formula & symmetry & system & theory & remark & result \\
\hline
ZnIn2Se2Te2 & Imma & (101) surface & ML-r2SCAN & - & ionisation energy 5.6 eV \\
KLi$_{2}$Al$_{4}$CuTe$_{8}$ & I$\bar{4}$m2 & (112) facet & ML-r²SCAN+rVV10 & - & ionisation energy 5.1 eV \\
amorphous Al48Si37Ti15 oxide & - & - & ML-r²SCAN+rVV10 & a learned potential made the glass & Young's modulus 101 GPa \\
Er2InSe & Cmcm & (010) surface & ML-r²SCAN+rVV10 & - & γ$_{surf}$ 0.8 J m⁻² \\